# Machine-learning estimates for known or invented materials

compound, space group, case, functional, remark, result
Cu2MoO4, Fddd, H_i center, "an ML model of the study of a defect (r2SCAN, against HSE06's band edges)", further charges may be stable, "defect formation energy E_f (EF at midgap, most favorable chemical potentials) 1.43 eV"
CaLa2Se4(100) slab, P2/m, -, ML-r2SCAN+rVV10, -, IP 5.44 eV
crystalline NbZrN2/a-HfSiO4, -, -, ML-DFT (r2SCAN), a learned potential made the glass, work of separation W_sep without relaxation 1.03 J/m^2
Nb3ScSe6, P63/mcm, -, ML-DFT (r2SCAN), -, electron effective mass 0.65 m0
IrPdS5Zn2, Pm, -, ML-r2SCAN+rVV10, -, predicted energy gap 0.00 eV
F6Se2SiZn3, P-3m1, -, ML-hybrid DFT (HSE06), -, predicted energy gap 4.73 eV
AlCa3S8ScSi, P21, -, ML-DFT (r2SCAN), -, predicted energy gap 2.81 eV
BaGe4Pd(112) slab, Pmmm, -, an ML model of the study of adsorption in HSE06+D4 (starting from r2SCAN's structures), -, energy of adsorption of hydrogen from D4-corrected HSE06 -0.23 eV
F12In3Mn2Rb, P-4m2, -, ML-r2SCAN+U, -, E_f -2.80 eV per atom
ZnGaHg4SbTe5, R-3, "(10-11) surface, from the bulk band edges", ML-r2SCAN+rVV10, -, IP 5.04 eV
"InxAl1−xAs (x = 0.25)/In0.375Al0.625P0.9375Sb0.0625 interface, coherently strained to (110)-oriented AlP0.5Sb0.5", -, -, ML-HSE06 + spin-orbit coupling, this method failed a lab check, ΔEc (In0.375Al0.625P0.9375Sb0.0625 relative to In0.25Al0.75As) -0.20 eV
MoP on Ga2AsP(001), -, -, ML-r2SCAN with HSE06 band edges, this method failed a lab check, Schottky barrier height for electrons 1.08 eV
As3LiO6, C2, -, ML-DFT (r2SCAN), -, B0 31.7 GPa
Cu6Ga2Mo, P-62m, (11-20) surface, ML-DFT (PBEsol), -, surface energy 1.67 J/m^2
As2CaCo4, P42/mnm, -, ML-DFT (r2SCAN), -, E_f -0.32 eV per atom
PbTi8(103) slab, I4/mmm, -, an ML model of the study of adsorption in HSE06+D4 (starting from r2SCAN's structures), -, energy of adsorption of sulfur from D4-corrected HSE06 -3.88 eV
C7H3N2O6Rb, C2/c, -, ML-DFT (r2SCAN), -, E_f -0.44 eV per atom
TiZn2 on an InGaAs2(001) substrate, -, -, ML-DFT (r2SCAN), -, interface energy per unit area 0.41 J/m^2
Rb3Se4Ta, Pnma, -, ML-r2SCAN+rVV10, without LO-TO splitting, ω_max(Γ) 298 1/cm
O8P2Sn3, P21/c, -, ML-DFT (r2SCAN), -, hole mass 2.46 m0
TiNi4Pt, F-43m, -, ML-DFT (r2SCAN), -, B0 231 GPa
NiO32Sc7V7W(021) slab, Cm, -, ML-DFT (r2SCAN), -, surface energy 0.73 J/m^2
As8Se3Si6, P31m, -, ML-hybrid DFT (HSE06), -, predicted energy gap 1.19 eV
NaYS2(10-11) covered by Co2FeAl(100), -, -, ML-r2SCAN+rVV10 with HSE06 band edges, this method failed a lab check, Schottky barrier height for electrons 0.64 eV